A fitted model's guesses for materials that may not exist (not calculations).

[ML-r2SCAN] Ag2AuSiTe4 [I-42m, #121]: opaque-surface solar absorptance α_sol = 68.0 %
[ML-r2SCAN] Ag3Au12Si [P4/mmm, #123]: opaque-surface solar absorptance α_sol = 23.2 %
[ML-r2SCAN] La4ScMn6Sn8Pd [Cm, #8]: opaque-surface solar absorptance α_sol = 47.8 %
[ML-r2SCAN] TiS [Pnma, #62]: opaque-surface solar absorptance α_sol = 46.1 %
[ML-r2SCAN] Y4Ni3Ag [Pmm2, #25]: opaque-surface solar absorptance α_sol = 39.6 %
[ML-r2SCAN] IrRuRhSb [I-4m2, #119]: opaque-surface solar absorptance α_sol = 38.0 %
[ML-r2SCAN] Ni8Sn2Sb [Immm, #71]: opaque-surface solar absorptance α_sol = 38.4 %
[ML-r2SCAN] Zr4ZnAlCr2 [P2, #3]: opaque-surface solar absorptance α_sol = 43.8 %
[ML-r2SCAN] La2Hf6Sc3Al2Ni6 [P3m1, #156]: opaque-surface solar absorptance α_sol = 43.3 %
[ML-r2SCAN] Ni7GeZn2As2 [I4/mmm, #139]: opaque-surface solar absorptance α_sol = 35.5 %
[ML-r2SCAN] Nd2Rh3Ge5 [Ibam, #72]: opaque-surface solar absorptance α_sol = 48.0 %
[ML-r2SCAN] BeAuO2 [Cmmm, #65]: opaque-surface solar absorptance α_sol = 68.2 %
[ML-r2SCAN] Mg5Nb24Ge35 [P4/mmm, #123]: opaque-surface solar absorptance α_sol = 46.1 %
[ML-r2SCAN] HfCr2Pd [P2, #3]: opaque-surface solar absorptance α_sol = 44.7 %
[ML-r2SCAN] Hf7Si5Ge [P-43m, #215]: opaque-surface solar absorptance α_sol = 45.9 %
[ML-r2SCAN] Sn2Ga2Sc [R-3m, #166]: opaque-surface solar absorptance α_sol = 26.6 %
[ML-r2SCAN] ZrNiTe6Ru2 [Pmn21, #31]: opaque-surface solar absorptance α_sol = 51.9 %
[ML-r2SCAN] LaAl10V7Ag3 [Pm-3, #200]: opaque-surface solar absorptance α_sol = 44.1 %
[ML-r2SCAN] Hf2Zr3Y3 [Immm, #71]: opaque-surface solar absorptance α_sol = 38.1 %
[ML-r2SCAN] Ta2Pd5Pt5 [Amm2, #38]: opaque-surface solar absorptance α_sol = 39.0 %
[ML-r2SCAN] Sr4Zn3Si5 [P-6m2]: opaque-surface solar absorptance α_sol = 54.5 %
[ML-r2SCAN] BaTaNbIr2 [I-4m2, #119]: opaque-surface solar absorptance α_sol = 50.1 %
[ML-r2SCAN] Y2Zr9Ag2Ir3Pd3 [C2/m]: opaque-surface solar absorptance α_sol = 42.1 %
[ML-r2SCAN] CuAuPdAl [F-43m, #216]: opaque-surface solar absorptance α_sol = 19.7 %